These calculated values have been blurred a little, so none is exact

{"compound": "WC-type TaN", "system": "Ta-site Cr with an adjacent Ta vacancy", "method": "approximate r2SCAN", "activation energy for migration (within the (0 0 1) plane) [eV]": 2.72}
{"compound": "InGaZnO4", "space_group": "P2/m", "system": "Br on interstitial sites carrying total charge +1, ordered crystalline", "method": "approximate r2SCAN", "migration energy (along [0 1 0]) [eV]": 1.1}
{"compound": "GaAs", "space_group": "F-43m", "system": "Br migration by the interstitial mechanism, zinc-blende, charge +1", "method": "approximate r2SCAN", "migration barrier (in all three dimensions) [eV]": 0.78}
{"compound": "bixbyite Y2O3", "system": "Pt interstitial with charge +2", "method": "approximate HSE06", "migration barrier (in all three dimensions) [eV]": 1.52}
{"compound": "ZrSiO4", "system": "Br interstitial [-1], zircon-type", "method": "approximate r2SCAN", "remark": "In r2SCAN a form with the displaced host atom further from the guest, or the host further rearranged, lies up to 1.1 eV below the lowest compact form", "migration barrier (along [0 0 1]) [eV]": 0.1}
{"compound": "zinc-blende AlAs", "system": "N atom at an interstitial site [0], unpaired electrons: 1", "method": "approximate r2SCAN", "migration enthalpy (in all three dimensions) [eV]": 1.53}
{"compound": "C", "space_group": "Fd-3m", "system": "In migration by the interstitial mechanism, diamond-cubic, charge +1", "method": "approximate r2SCAN", "remark": "In r2SCAN a form with the displaced host atom further from the guest, or the host further rearranged, lies up to 0.6 eV below the lowest compact form; At the highest saddle the closed shell isn't the lowest electronic state; If the spin changes on the way, to 2 unpaired electrons, the barrier in r2SCAN could be as low as 4.68 eV; If the spin changes on the way, to 2 unpaired electrons, the barrier in HSE06 could be as low as 4.81 eV", "hopping barrier for long-range diffusion (in all three dimensions) [eV]": 5.28}
{"compound": "YOF", "space_group": "R-3m", "system": "Ti_int in charge state +2, rhombohedral, unpaired electrons: 2", "method": "approximate r2SCAN", "remark": "1 of the search's elastic bands or relaxations gave no result, which could hide a lower path; r2SCAN's barrier changed by +0.44 eV from the smaller supercell to the larger, so it may not be converged in the cell's size; In r2SCAN the search met a form with two or more host atoms on other elements' sites, 3.8 eV under the path's top", "migration barrier (within the (0 0 1) plane) [eV]": 4.96}